Machine-learning estimates, not calculations

According to ML-predicted r2SCAN, Pt atom at an interstitial site carrying total charge +2 in zinc-blende CdTe has a kinetic barrier to long-range diffusion of 0.78 eV.
According to ML-predicted HSE06, K on Al's site next to La on Al's site in sapphire (Al2O3) has a stabilization energy of the pair in K_Al(-1) + La_Al(0) → K_Al–La_Al(-1) of 0.71 eV.
According to estimated r2SCAN, Sn_Si–V_Si pair in TiSi2 (Fddd) (C54) has a long-range migration barrier of 1.36 eV.
According to ML-predicted HSE06, the 1NN complex of one Na atom in an interstitial position with a single Ta atom replacing Zr in monoclinic ZrO2 has a binding energy evaluated at mid-gap of -0.08 eV.
According to ML-HSE06, Al substituting for Zr in the first coordination shell of one Te atom in place of a host O atom in HfZrO4 (Pc) (an ordered alloy) (remark: shallow levels aren't counted) has a charge transition level (+5/+3) below the conduction band minimum of 4.41 eV.
At the surrogate HSE06 level, a single Be atom replacing Hf paired with C on the Hf sublattice at nearest-neighbour distance in monoclinic HfO2 shows an energy released by the reaction Be_Hf(+1) + C_Hf(+1) → Be_Hf–C_Hf(+2) of 1.4 eV.
At the estimated HSE06 level, one Sc atom in place of a host Ga atom in the first coordination shell of Ge occupying one Zn site in crystalline InGaZnO4, with Ga and Zn ordered in rows shows a binding energy (positive if they attract) (Ge_Zn(+2) + Sc_Ga(0) → Ge_Zn–Sc_Ga(+2)) of 0.05 eV.
According to ML-HSE06, one C atom in place of a host Zn atom and the V_O defect on neighbouring sites in wurtzite ZnO (remark: shallow levels aren't counted) has a transition level below conduction band (+4/+2) of 1.36 eV.